These notes report only estimates from a machine-learned model of what the named methods would give, not calculations or measurements. Some random noise has been added.

Result for a film of Na(110) on rock salt-structured TaN(001) with O at 10.4 atoms per nm² at the interface (remark: this method has passed no lab check, and failed one on pairs that react), ML-estimated r2SCAN+rVV10 level, interfacial work of separation (both surfaces relaxed, impurity retained by the one that binds it more strongly): 3.09 J m⁻².
The ML-estimated r2SCAN+rVV10 prediction for the film-substrate work of separation (including relaxation, with the impurity remaining on the surface where it is more stable) of CuAu(101)/C54-structured TiSi₂(111) with 3.0e14 Mg atoms per square centimetre between film and substrate (remark: this method has passed no lab check, and failed one on pairs that react) is 2.0 J m⁻².
Q: What is the ML-estimated DFT-HSE06 E_b (energy released on pairing) for neutral pair from neutral constituents for the (N_As–Au_Ga) defect complex in CuAu-I ordered In₀.₅Ga₀.₅As (an ordered alloy)? A: 0.30 eV.
Estimated total binding energy (energy released on assembling the neutral cluster from isolated neutral defects) for a cluster of one Mg and one Sb substituted next to a vacancy in diamond cubic Si (#227) (ML-estimated DFT-HSE06): 4.21 eV.
The predicted binding energy (positive = bound) for neutral pair from neutral constituents for the Mg-Sc pair (Mg_{Si}–Sc_{i}) in zinc blende Si0.5Ge0.5 (an ordered alloy), using ML-estimated DFT-HSE06, is 2.5 eV.
Next is the Cu(001)/TiO2-terminated BaTiO₃(001) interface after the addition of F at 1/2 monolayer coverage (remark: not checked against measurements), where ML-estimated DFT-r2SCAN puts the relaxed work of adhesion at 0.9 J m⁻².
As for the Mo(110)/La₂SiO₅(1̄01) junction incorporating Cl at 0.62 monolayer coverage (remark: not checked against measurements), the relaxed work of separation with ML-estimated DFT-r2SCAN comes out at 0.16 J m⁻².
Result for the Au(111)/B-terminated ReB₂(0001) boundary decorated with 9.8 atoms of N per square nanometre (remark: not checked against measurements), ML-estimated DFT-r2SCAN level, impurity-modified work of separation: about 0.3 J m⁻².
The ML-estimated DFT-HSE06 prediction for the complex binding energy (isolated defects minus complex) for neutral pair from neutral constituents of Sr on Ge's site next to Sr on Ge's site in diamond-cubic Ge (Fd-3m) is 1.8 eV.
At the ML-estimated r2SCAN+rVV10 level, the interfacial work of separation (both surfaces relaxed, impurity retained by the one that binds it more strongly) for an interface holding Mn at 5.0 atoms per nm² between Pd(001) and BaO-terminated BaTiO₃(001) (remark: this method failed a lab check: a work of adhesion's change between two substrates) is 1.6 J m⁻².
For a system consisting of Fe_i–Mo_Ge in diamond-cubic Ge, the ML-estimated DFT-HSE06 binding energy (energy cost of separating the pair) for neutral defects is 2.10 eV.
We report the ML-estimated DFT-r2SCAN relaxed work of separation for Ta(110)/corundum-structured Al₂O₃(112̄0) with 4.2e14 atoms/cm² of N between film and substrate (remark: not checked against measurements) as about 2.1 J m⁻².
The predicted binding energy (positive if they attract) (between neutral defects) for an iron–iron defect pair (Fe(Al)–Fe(i)) in wurtzite AlN (P6_3mc), using ML-estimated DFT-HSE06, is 1.4 eV.
